Hf<sub>4</sub>MnIr<sub>2</sub>W (space group Pm-3m) was studied in ML-r²SCAN, quasi-harmonic to first order, where its r²SCAN orientation-averaged coefficient of linear thermal expansion at 300 K equals 6.6 ppm/K.